Values estimated by a neural network for known or invented materials

Calculations on a Ti$_8$FeAu$_3$(101) slab [P4/mmm, No. 123] with ML-r2SCAN meta-GGA yield a work function of 3.6 eV.

With ML-r2SCAN meta-GGA, we obtain for the (110) surface of Sr2Au6Si [Fm-3m] a work function of 3.8 eV.

With ML-r²SCAN+rVV10, we obtain for an YZrRu$_2$(111) slab [P4/mmm, No. 123] a work function of 3.8 eV.

Calculations on a La$_4$BS$_3$(110) slab [Cmmm, No. 65] with ML-r2SCAN meta-GGA yield a work function of 2.8 eV.

Calculations on a Pd$_2$Ge(210) slab [Pnma, No. 62] with ML-r2SCAN meta-GGA yield a work function of 4.8 eV.

Calculations on the (001) surface of Hf10Zr5Sn9P2S [Amm2] with ML-r2SCAN meta-GGA yield a work function of 3.7 eV.

Calculations on the (107) surface of V2NbS6 [Imm2] with ML-r²SCAN+rVV10 yield a work function of 5.8 eV.

Calculations on a Be$_2$GeN$_2$(100) slab [P4$_2$/mbc, No. 135] with ML-DFT (PBEsol) yield a work function of 4.6 eV.